Estimates for ideal, clean interfaces

formula, method, remark, work of separation [J/m²]
orthorhombic PbCl₂(001) covered by fcc Ni(100), ML-r2SCAN+rVV10, this method failed a lab check: work of separation, 1.13
C15 YPt₂(111) covered by cubic ScAs(100), ML-r2SCAN+rVV10, -, 2.06
cubic ScAl₃(110) covered by monoclinic Sr₂Ru₃O₁₀(100), ML-r2SCAN+rVV10, -, 3.5
rhombohedral NaErS₂(101̄4) covered by rock-salt HoAs(100), ML-r2SCAN+rVV10, this method failed a lab check: work of separation, 1.35
interface between Cu₃Au(111) and ZnF₂(110), ML-r2SCAN+rVV10, this method failed a lab check: a work of adhesion's change between two substrates, 0.68
cubic SrF₂(111) covered by tetragonal Zr₂Si(211), ML-r2SCAN+rVV10, this method failed a lab check: work of separation, 0.8
Pm-3m PdCu3(110) on P63/mmc Ho(10-10), ML-r2SCAN+rVV10, -, 3.73
P4/mmm CoPt(100) on R-3m B13C2(01-15), ML-r2SCAN+rVV10, -, 3.73